Crystal  Symmetry  Theory  Result
MgCdBe2Se4 (magnesium cadmium beryllium selenide)  I-42m, No. 121  ML-r²SCAN  largest longitudinal open-circuit electric field per unit uniaxial stress 20 mV m/N
Li4Mn4Cd3CoP4O22  Cc  ML-r²SCAN+U  predicted logarithmic volume derivative of the minimum direct bandgap 0.2 eV